Estimated by a model fitted to DFT

Cd on Zr's site next to Na on Si's site in ZrSiO4 (I41/amd) was studied in ML-HSE (remark: shallow levels aren't counted), where its ε(+1/0) − Ev equals 0.78 eV.

Within ML-HSE, Be on Si's site next to Zn on C's site in 4H-SiC (P63mc) (remark: shallow levels aren't counted) is found to have an ε(+2/+1) − Ev of 0.1 eV.

A Sr–O defect pair (Sr_Si–Oᵢ) in quartz (SiO₂) (P3₂21) was studied in estimated HSE (remark: shallow levels aren't counted), where its ε(+2/+1) − Ev equals 0.99 eV.

Within ML-HSE, a B–Be defect pair (B_Y–Be_Y) in C-type Y₂O₃ (remark: shallow levels aren't counted) is found to have an ε(0/-1) − Ev of 1.61 eV.

Within estimated HSE, a Ga–Re defect pair (Ga_Al–Re_Al) in wurtzite AlN (remark: shallow levels aren't counted) is found to have an ε(+1/0) − Ev of 3.32 eV.

A Li–Si defect pair (Li_Al–Si_Al) in corundum (Al₂O₃) was studied in estimated HSE (remark: shallow levels aren't counted), where its ε(-1/-3) − Ev equals 7.77 eV.

Within estimated HSE, Al on Zr's site next to Ta on Zr's site in monoclinic ZrO2 (P21/c) (remark: shallow levels aren't counted) is found to have an ε(+1/0) − Ev of 0.71 eV.

Within estimated HSE, a vacancy–Li defect pair (V_Ge–Liᵢ) in tetragonal GeO₂ (remark: shallow levels aren't counted) is found to have an ε(+1/0) − Ev of 1.06 eV.

Se on O's site next to interstitial F in HfO2 (Pca21) was studied in ML-estimated HSE (remark: shallow levels aren't counted), where its ε(+1/-1) − Ev equals 2.26 eV.

C on Ga's site next to Ca on Ga's site in β-Ga2O3 (C2/m) was studied in ML-HSE (remark: shallow levels aren't counted), where its ε(+1/0) − Ev equals 0.97 eV.

Sr on Ga's site next to interstitial Li in InGaZnO4 (P2/m) (an ordered alloy) was studied in ML-predicted HSE (remark: shallow levels aren't counted), where its ε(+1/0) − Ev equals 0.42 eV.

P on Hf's site next to interstitial Cr in HfZrO4 (Pc) (an ordered alloy) was studied in ML-HSE (remark: shallow levels aren't counted), where its ε(+2/+1) − Ev equals 3.42 eV.

C on Ga's site next to La on Ga's site in wurtzite GaN (P63mc) was studied in ML-estimated HSE (remark: shallow levels aren't counted), where its ε(+2/+1) − Ev equals 0.33 eV.

A Re–Mn defect pair (Re_W–Mnᵢ) in 2H-WSe₂ was studied in ML-HSE (remark: shallow levels aren't counted), where its ε(+3/+2) − Ev equals 0.1 eV.

Within estimated HSE, a N–Ti defect pair (N_O–Ti_In) in bixbyite In₂O₃ (remark: shallow levels aren't counted) is found to have an ε(+4/+3) − Ev of 0.88 eV.

In on Si's site next to interstitial N in diamond cubic Si (Fd-3m) was studied in ML-HSE (remark: shallow levels aren't counted), where its ε(0/-1) − Ev equals 1.12 eV.